Surrogate-model predictions (not simulated directly):

| Formula | Space group | System | Functional | Remark | Result |
|---|---|---|---|---|---|
| Ba4Sb2O | I4mm | (101) surface | ML-RPBE | - | E_ads(H) from RPBE 0.2 eV |
| Sr2NiRhGe2 | Ibam | - | ML-r²SCAN+rVV10 | - | predicted electronic band gap 0.0 eV |
| BiAuSr2 | Fm-3m | - | ML-r²SCAN+rVV10 | - | hole effective mass mp* 0.15 mₑ |
| GaV4CaSi2 | C2 | - | ML-DFT-r2SCAN | - | E_form -0.4 eV/atom |
| trigonal Ge3N4(10-10)/monoclinic Al2O3(100) | - | - | ML-r²SCAN+rVV10 with HSE06 band edges | - | barrier height for holes going from Ge3N4 to Al2O3 1.8 eV |
| FeNaK2F6 | R3 | - | ML-r²SCAN+U | without LO-TO splitting | highest phonon wavenumber at q = 0 (without LO–TO splitting) 525 cm⁻¹ |
| melt-quenched amorphous Al2O3-TiO2-HfO2 (20.7 mol% TiO2 and 6.9 mol% HfO2, balance Al2O3) | - | - | ML-r²SCAN+rVV10 | a learned potential made the glass | formation energy per atom (E_form) -3.3 eV/atom |
| Au5Sn/CdSe(10-10) | - | - | ML-DFT-r2SCAN | - | interfacial energy γ 0.3 J m⁻² |
| a-SiO2/a-HfO2 (oxide layer: 75% Cs + 25% La) | - | - | ML-DFT-r2SCAN | a learned potential made the glass; this method failed a lab check; the HfO2 is largely crystalline | threshold voltage shift -1.87 V |
| Al7Fe5Zr | Imm2 | (312) surface | ML-DFT-r2SCAN | - | electron work function 4.2 eV |
| SnBaF6 | Cmme | (100) surface, from the bulk band edges | ML-DFT-HSE06 | - | VBM depth below vacuum 10.8 eV |
| a-W62Mg38 | - | - | ML-DFT-r2SCAN | a learned potential made the glass | material density 11.4 g/cm3 |
| I41/amd Mo2N(001) on Pnma YCrO3(100) | - | - | ML-r²SCAN+rVV10 | this method failed a lab check | ideal work of separation 2.2 J m⁻² |
| TcB3O8 | P212121 | interstitial Tc | ML-DFT-HSE06 | further charges may be stable | (+1/0) donor level above the valence band 2.8 eV |
| GeMo7Cl28F4 | P321 | - | ML-r²SCAN+U+rVV10 | - | shear modulus of elasticity 6 GPa |
| Sc3TaH8 | I4/mmm | (101) surface | ML-DFT-r2SCAN | - | surface energy per unit area 1.2 J m⁻² |
| Hf2Al2Sc5CsN10 | P-3m1 | - | ML-r²SCAN+rVV10 | - | bulk modulus B 168 GPa |
| cubic CaO(100) covered by cubic Au(111), coincidence cell 2 | - | - | ML-r²SCAN+rVV10 with HSE06 band edges | this method failed a lab check | electron Schottky barrier 3.6 eV |
| Y3Bi5O8I8 | Cmm2 | - | ML-r²SCAN+rVV10 | - | shear modulus of elasticity 22 GPa |
| amorphous Si44Ge17S39 | - | - | ML-r²SCAN+rVV10 | a learned potential made the glass | material density 2.7 g/cm3 |
| Y4P3S | I4/mmm | - | ML-r²SCAN+rVV10 | - | E_form -2.1 eV/atom |
| PbSn0.5Ti0.5O3–KTa0.75Nb0.25O3 heterointerface on a (001) SrSnO3 substrate | - | - | an ML model of a dielectric-dependent hybrid+SOC | this method failed a lab check | barrier height for holes going from PbSn0.5Ti0.5O3 to KTa0.75Nb0.25O3 0.7 eV |
| Pd4Ba3As4 | Immm | (015) surface | ML-DFT-r2SCAN | - | electron work function 3.3 eV |
| a-Co74Ta13P13 | - | - | ML-DFT-r2SCAN | a learned potential made the glass | formation energy per atom (E_form) -0.1 eV/atom |
| 4H SiC(11-20) covered by monoclinic Pt3Si(10-1) | - | - | ML-r²SCAN+rVV10 with HSE06 band edges | this method failed a lab check | electron Schottky barrier 1.9 eV |
| melt-quenched amorphous Si0.7Al0.3OxNy (N/(N+O) = 0.13) | - | - | an ML model of a learned potential | - | mass density ρm 2.5 g/cm3 |
| HgCu3Te4 | I-42m | - | ML-r²SCAN+rVV10 | - | shear modulus of elasticity 11 GPa |
| PdAlNb2Zr | P-4m2 | (001) surface | ML-DFT-r2SCAN | - | surface energy per unit area 2.0 J m⁻² |
| zincblende MgS | - | V_Mg[0], μ_Mg at the Mg-rich limit | ML-DFT-r2SCAN | - | E_f 6.7 eV |
| Nb3CuO8 | P2_1/c | Ag_i, in the growth regime where the defect forms most readily | ML-r²SCAN with HSE06 band edges | further charges may be stable | formation energy (EF = Eg/2) 2.6 eV |
| HgMgS (Hg content 12.5%)–SiGe (Ge content 90.625%) heterointerface on a (110) Ge0.9375Sn0.0625 substrate | - | - | ML-HSE06+SOC | this method failed a lab check | barrier height for holes going from Hg0.125Mg0.875S to Si0.09375Ge0.90625 -2.4 eV |
| amorphous La59Ta26Hf15 oxide | - | - | ML-r²SCAN with HSE06's shift | a learned potential made the glass; this method failed a lab check | predicted Tauc gap 5.2 eV |